Estimated by a model fitted to DFT

Co2Al9(101) deposited on Ni(111)
functional: ML-estimated r2SCAN+rVV10
separation work: 3.9 J m-2

Im-3m W(100) on Pnnm OsAs2(101)
functional: ML-estimated r2SCAN+rVV10
remark: this method failed a lab check: work of separation
separation work: 4.4 J m-2

PtSe2(0001) deposited on Sb2Te3(0001)
functional: ML-estimated r2SCAN+rVV10
remark: this method failed a lab check: work of separation
separation work: 0.3 J m-2

Au(111) deposited on WTe2(001)
functional: ML-estimated r2SCAN+rVV10
separation work: 0.6 J m-2

I41/amd YSi2(001) on R-3 Pd20Te7(01-12)
functional: ML-estimated r2SCAN+rVV10
separation work: 2.9 J m-2

SrHg(110) deposited on SrAgP(10-10)
functional: ML-estimated r2SCAN+rVV10
remark: this method failed a lab check: work of separation
separation work: 1.1 J m-2

Hf2Te(001) deposited on BaPd(111)
functional: ML-estimated r2SCAN+rVV10
separation work: 1.1 J m-2

FePt(100) deposited on Cs2O(10-14)
functional: ML-estimated r2SCAN+rVV10
remark: this method failed a lab check: work of separation
separation work: 1.6 J m-2

I4/mmm TiAl3(001) on Im-3m Fe(100)
functional: ML-estimated r2SCAN+rVV10
separation work: 4.3 J m-2

Ir(111) deposited on Na3Sb(0001)
functional: ML-estimated r2SCAN+rVV10
remark: this method failed a lab check: work of separation
separation work: 1.5 J m-2

Au(110) deposited on PdS2(001)
functional: ML-estimated r2SCAN+rVV10
remark: this method failed a lab check: work of separation
separation work: 1 J m-2

TmTl(111) deposited on BaAgP(0001)
functional: ML-estimated r2SCAN+rVV10
remark: this method failed a lab check: work of separation
separation work: 1.3 J m-2

Fm-3m TaN(100) on P2/c ScNbO4(010)
functional: ML-estimated r2SCAN+rVV10
remark: this method failed a lab check: work of separation
separation work: 1.7 J m-2

AcH2(111) deposited on Ti2AlC(0001)
functional: ML-estimated r2SCAN+rVV10
separation work: 2.2 J m-2

Ag(110) deposited on CuAl(001)
functional: ML-estimated r2SCAN+rVV10
separation work: 2.1 J m-2

TiAl(101) on ZnWO4(010) (wolframite structure)
functional: ML-estimated r2SCAN+rVV10
remark: this method failed a lab check: a work of adhesion's change between two substrates
ideal work of separation (W_sep): 2 J m-2